# Surrogate-model predictions (not simulated directly)

ML-r2SCAN run on ordered AlBiTe1.5Se1.5 (P-4, No. 81) finished: high-frequency dielectric constant ε∞ = 10.6
ML-HSE06 run on Na24TaV7Se24S8 (P-1, No. 2) finished: high-frequency dielectric constant ε∞ = 4.51
ML-r²SCANh run on CaWON2 (Pna2_1, No. 33) finished: high-frequency dielectric constant ε∞ = 7.58
ML-r2SCAN run on CaMoO4 (Cmc21) finished: r2SCAN electronic dielectric constant = 4.79
ML-HSE06 run on Cu2BeO4 (Fd-3m) finished: high-frequency dielectric constant ε∞ = 7.68
ML-r2SCAN run on ordered Ga0.25Al0.75N (Pmn2_1, No. 31) finished: high-frequency dielectric constant ε∞ = 4.48
ML-HSE06 run on Li2PdP2O7 (Imma) finished: high-frequency dielectric constant ε∞ = 2.68
ML-HSE06 run on SrMgSi4O10 (P4/ncc, No. 130) finished: high-frequency dielectric constant ε∞ = 2.42